{"compound": "Gd2Be2GeO7", "space_group": "P-421m", "method": "ML-HSE", "n_max − n_min": 0.034}
{"compound": "HfAl3CuPt", "space_group": "R-3m", "method": "ML-r²SCAN", "Im ε_inter at ħω = 3 eV": 14.2}
{"compound": "BaTlAuGeSe4", "space_group": "C2, no. 5", "method": "ML-r2SCAN+rVV10 and r2SCAN", "highest polar LO phonon frequency [cm-1]": 299}
{"compound": "Ho2InSn2", "space_group": "P4/mbm, no. 127", "method": "ML-r²SCAN", "Im ε_inter at ħω = 3 eV": 17.7}
{"compound": "Ba6Pd2S", "space_group": "R-3, no. 148", "method": "ML-r²SCAN", "cohesive energy E_c including the spin-orbit interaction [eV/atom]": 3.36}
{"compound": "Mn2CrTeO6", "space_group": "P-1, no. 2", "method": "ML-r2SCAN+U", "Θ_CW [K]": -63}
{"compound": "Sc8In3As3Pd21", "space_group": "P-62m, no. 189", "method": "ML-r²SCAN", "hydrostatic bulk modulus [GPa]": 138}
{"compound": "Tl2TeO3", "space_group": "Pban", "method": "ML-r²SCAN", "characteristic Debye temperature Θ [K]": 146}
{"compound": "Ir (001)/lithiophosphate-structured Li3PO4 (110) interface", "method": "ML-r2SCAN+rVV10", "interfacial spacing d [Å]": 2.20}
{"compound": "Hf2Zr4Se9S3", "space_group": "P31m, no. 157", "system": "at a temperature of 300 K", "method": "ML-r2SCAN+rVV10", "C_V/V [MJ/(m³ K)]": 1.55}
{"compound": "Tb3Tl5", "space_group": "Cmcm, no. 63", "method": "ML-r²SCAN", "stiffness coefficient c44 [GPa]": 24.6}
{"compound": "Y2Zn6Au3", "space_group": "Im-3m, no. 229", "method": "ML-r²SCAN", "real part of the dielectric constant at a wavelength of 633 nm": -11.5}
{"compound": "SrMg2CdSn2P30", "space_group": "P-1, no. 2", "method": "ML-r2SCAN with spin–orbit coupling", "r2SCAN gap with SOC [eV]": 1.32}
{"compound": "C13H8CuN7S", "space_group": "P21/m, no. 11", "method": "ML-r2SCAN+rVV10 shifted to the HSE06 gap", "ideal solar cell efficiency η (thickness L = 0.5 μm, direct absorption) [%]": 24.2}
{"compound": "Sc4Si3GeO14", "space_group": "P43212, no. 96", "method": "ML-r²SCAN", "effective g_33 along the optimum direction [mV m/N]": 7}
{"compound": "CaAgAs", "space_group": "P63/mmc, no. 194", "method": "ML-r²SCAN", "bandgap (r2SCAN, SOC not included) [eV]": 0.17}